Estimated by a model fitted to DFT

crystal & symmetry & system & method & migration barrier [eV] \\
\hline
Ga2O3 & C2/m & Pt migration by the interstitial mechanism, β-phase, charge +1 & estimated r²SCAN & 0.59 \\
rutile tin(IV) oxide & #136 & Ti$_{i}$ migration, 1+ charge state & ML-estimated HSE06 & 1.08 \\
BeO & P63mc & F migration by the vacancy mechanism, wurtzite, on O's site, paired with a vacancy of O, charge +1 & surrogate r²SCAN & 4.73 \\
cadmium(II) telluride & - & Hf$_{i}$ migration, 4+ charge state & estimated r²SCAN & 1.42 \\
MoS2 & P63/mmc & O migration by the interstitial mechanism, bulk 2H, charge 0 & ML-predicted r²SCAN & 1.5 \\
WSe2 & P63/mmc & Ru migration by the interstitial mechanism, bulk 2H, charge +1 & surrogate HSE06 & 1.35 \\
polar orthorhombic hafnium(IV) oxide & #29 & interstitial vanadium diffusion, 3+ charge state & surrogate HSE06 & 2.66 \\
3C-carborundum & #216 & vacancy-mediated Ti diffusion on the C sublattice, neutral charge state & ML-predicted r²SCAN & 5.29 \\
zinc monoxide & - & vacancy-mediated Y diffusion on the Zn sublattice, 1- charge state & ML-r²SCAN & 1.28 \\
zinc blende ZnS & #216 & vacancy-mediated Ge diffusion on the Zn sublattice, neutral charge state & ML-estimated r²SCAN & 1.84 \\
corundum aluminum(III) oxide & #167 & vacancy-mediated Cd diffusion on the Al sublattice, 4- charge state & ML-predicted HSE06 & 2.35 \\
bixbyite scandium sesquioxide & #206 & vacancy-mediated Te diffusion on the O sublattice, 2+ charge state & surrogate r²SCAN & 2.55 \\